These calculated values have been blurred a little, so none is exact

compound  case  method  remark  result
zinc selenide ZnSe  diffusion of the Si_Zn-V_Zn complex, net charge 0  approximate DFT (r2SCAN)  -  migration barrier for 3D diffusion 2.63 eV
rutile TiO2  Ca hopping between interstitial positions, doubly positive  approximate DFT (r2SCAN)  The test that the top is a first-order saddle didn't settle  Em along [0 0 1] 1.63 eV